Estimates, from a fitted model

# ML-estimated fundamental gap [eV]; ML-estimated atomic volume [Å³ per atom]
Tl2NaYI5.75F0.25: 2.9 40
CsInI3: 1.8 45
BaFe2S0.41Se2.59: 0.25 24
NaLaTe2: 2.3 34
Al0.135In0.5Ga0.3504B0.0146P: 2.0 23
Ni2O8Ru0.03Te2.97: 3.7 13.9
Yb0.18Ga1.82O3: 4.5 10.6
Na1.9K0.1C2O4: 4.2 12.1
Pb0.8Sr0.2S [Fm-3m]: 1.1 26
SiS0.04O1.96: 8.1 13.3
InO6AsSr2: 3.9 12.6
La2Fe4O9: 2.1 12.8
CsTbSe2: 2.9 32
Zn0.23Mn0.77Ga2Se4: 2.5 25
Cs2PPb2IBr8: 2.7 36
LaTl2As2S7: 2.0 26
Ag1.6K0.4O6TeTi: 2.5 13.3
Pb0.94Sr0.06Te: 0.40 33
Ca0.85Cd0.15CO3: 5.8 11.8
CsLi2P: 1.7 25
Dy4SnO7: 3.6 14.8
Rb0.75K0.25CuSe: 1.5 26
NaSbPS4: 2.4 24
H2B4O7: 7.3 9.3
K2Pr2Ti3O10: 3.3 13.0
Hg0.5In0.9Al1.35Cu0.25N4: 1.9 12.5
Li3Bi2F9 [No. 62]: 5.1 12.3
OsHg3(TeCl3)2: 2.2 28
K2Mo3CrO13: 2.5 15.4
RbZn2BS3Br2 [No. 155]: 4.8 28
AgP3WO11: 3.0 13.3
MnAsB2.92Se0.08: 1.8 10.5